Estimated by a model fitted to DFT

NiGe(101) on top of CuAl(10-1) | ML-estimated r2SCAN+rVV10 | work of separation per unit area: 2.87 J m-2
ThTe(110) on top of YAlO3(001) | ML-estimated r2SCAN+rVV10 (remark: this method failed a lab check: work of separation) | work of separation per unit area: 1.95 J m-2
Tc(0001) on top of NdAlO3(10-11) | ML-estimated r2SCAN+rVV10 (remark: this method failed a lab check: work of separation) | work of separation per unit area: 1.24 J m-2
Fm-3m Ir2P(100) on Fm-3m Cu(111) | ML-estimated r2SCAN+rVV10 | work of separation per unit area: 4.06 J m-2